Predictions of a model fitted to DFT:

ML-r2SCAN predicts that the SnGa3MgN5(100) surface (I-4) has a VBM depth below vacuum of 5.19 eV.